# A fitted model's guesses for possibly hypothetical materials (not first-principles results)

With ML-r²SCAN, we obtain for Ca and Ni on each other's sites in Ca3Lu2Ni5 (P-3m1) (charge: 0) an E_f (close antisite pair) of 2.3 eV.

Calculations on Nb/Ag site exchange in Nb₃Ag₅ (Cmmm) (charge: 0) with ML-r²SCAN yield an E_f (close antisite pair) of 1.1 eV.

With ML-r2SCAN+rVV10, we obtain for Cd and Ge on each other's sites in Cd2GeP4 (Fmmm) (charge: 0) an E_f (close antisite pair) of 1.5 eV.

With ML-r²SCAN, we obtain for Pd/Ti site exchange in Ti₅Ga₂Sb₂Pd₂Au (Pnma) (charge: 0) an E_f (close antisite pair) of 0.9 eV.

With ML-r²SCAN, we obtain for Mg/Ca site exchange in CaMg₇B₁₆ (P6/mmm) (charge: 0) an E_f (close antisite pair) of 0.6 eV.

With ML-r²SCAN, we obtain for C and Se on each other's sites in V6CSe2 (C2/m) (charge: 0) an E_f (close antisite pair) of 2.9 eV.

With ML-r²SCAN, we obtain for Si and Sr on each other's sites in SrSiO3 (P-1) (charge: 0) an E_f (close antisite pair) of 5.9 eV.

Calculations on Eu and Tl on each other's sites in Eu3Tl3In4Bi2Se2O6 (P3) (charge: 0) with ML-r2SCAN+rVV10 yield an E_f (close antisite pair) of 0.7 eV.